# Output of a DFT surrogate for known or invented materials (not first-principles results)

[ML-r²SCAN] Rb3Tl(BCl4)4 (P21/m), (001) surface: VBM depth below vacuum = 7.5 eV
[ML-r2SCAN+rVV10] cesium potassium silver arsenide (CsK₃Ag₂As₂) (Pm), (101) slab: VBM depth below vacuum = 2.2 eV
[ML-r2SCAN+rVV10] Ge1 In1 La1 S4 (P2₁), (100) slab: VBM depth below vacuum = 5.7 eV
[ML-r²SCAN] Al2 P1 Rb1 S2 (Pnnm), (100) slab: VBM depth below vacuum = 3.9 eV
[ML-r²SCAN] La7 Mo4 O30 P3 (P1̄), (001) slab: VBM depth below vacuum = 7.3 eV
[ML-r2SCAN+rVV10] calcium nitride bromide (Ca₂NBr) (R3̄m), (101̄4) slab: VBM depth below vacuum = 3.8 eV
[ML-r2SCAN+rVV10] Na16Se3S8 (I4/mmm), (102) surface: VBM depth below vacuum = 3.4 eV
[ML-r²SCAN] H2 K2 O8 S1 U1 (C2), (010) slab: VBM depth below vacuum = 6.0 eV
[ML-r²SCAN] thallium gallium disulfide (TlGaS₂) (Ima2), (110) slab: VBM depth below vacuum = 5.3 eV
[ML-r2SCAN+U] chromium manganese oxide (CrMnO₄) (C2/m), (110) slab: VBM depth below vacuum = 6.4 eV
[ML-r²SCAN] Bi1 Ca1 O6 Sc1 Sr1 (P2₁), (001) slab: VBM depth below vacuum = 5.0 eV
[ML-r2SCAN+rVV10] calcium magnesium antimonide (Ca₃Mg₉Sb₈) (Immm), (100) slab: VBM depth below vacuum = 4.2 eV
[ML-r2SCAN+rVV10] Tl2SiSe4 (Pnma), (100) surface: VBM depth below vacuum = 5.3 eV
[ML-r2SCAN+rVV10] cobalt thiogallate (CoGa₂S₄) (I4̄2m), (114) slab: VBM depth below vacuum = 6.0 eV
[ML-r²SCAN] lithium magnesium iodide (Li₆MgI₈) (Fm3̄m), (100) slab: VBM depth below vacuum = 6.4 eV
[ML-r2SCAN+rVV10] GaSI (Pca21), (010) surface: VBM depth below vacuum = 6.5 eV